Neural-network predictions for real and hypothetical materials (not simulated directly).

We ran ML-r2SCAN+U on MgMnSb₄O₁₂ (space group C2/c, #15) and found that its max. atomic-sphere spin moment ms is 4.22 μB.
We ran ML-DFT-r2SCAN on Ag3Au2Ga3 (space group P-1) and found that its interband ε2 at 3 eV is 9.0.
We ran ML-DFT-r2SCAN on Zn₆MnO₈ (space group Fm3̄m, #225) and found that its modulus of elasticity is 184 GPa.
When Na2Ba3Al2F14 (space group C2/c) (at 300 K) is calculated with ML-DFT-r2SCAN, the median phonon MFP for thermal transport is 9.0 nm.